A fitted model's guesses for materials that may not exist (not simulated directly).

CuPd4Ca2As3 (space group P-4m2, No. 115); ML-r²SCAN; shear modulus 23.5 GPa
bcc V, dilute S solute; ML-r²SCAN; heat of solution with respect to the pure elemental solute -1.46 eV
GeSrP2S6 (space group P-31c), N on S's site; ML-HSE06 (remark: further charges may be stable); (-1/0) thermodynamic transition level above the valence band edge 0.68 eV
Nb19Si14B67 glass (at.%); ML-r²SCAN (remark: a learned potential made the glass; the modulus is about 15% above a fully relaxed glass's); Young's modulus E 222 GPa
Cu2CoCl4 (space group I4/m); ML-r²SCAN; hole effective mass 6.9 mₑ
amorphous Al54Hf26Au20 oxide; ML-r²SCAN (remark: a learned potential made the glass); ε(0) 12.9
AgMgVO4 (space group Pnma), Sr on Ag's site; ML-r2SCAN with HSE06 band edges (remark: further charges may be stable); (0/+1) thermodynamic transition level above the valence band edge 2.84 eV
BeScSiO4(OH) (space group P21/c), (010) surface, from the bulk band edges; ML-HSE06; valence band maximum below the vacuum level 8.28 eV
In2Pt3 (space group P63/mmc, No. 194), (10-10) face; ML-r²SCAN; E_vac − E_F 4.49 eV
SnPt2Th (space group Pbcm, No. 57), (110) face; ML-BEEF-vdW, on RPBE's structures; BEEF-vdW adsorption energy of CO -0.97 eV
Y2O3 (space group C2/m, No. 12), vacant oxygen site (Va_O), at the defect's most favorable μ limit; ML-r2SCAN with HSE06 band edges (remark: further charges may be stable); defect formation energy at mid-gap -1.85 eV
Pr2ZrS5 (space group Pnma); ML-r²SCAN (remark: without LO-TO splitting); highest-frequency Γ mode without LO–TO splitting 350 1/cm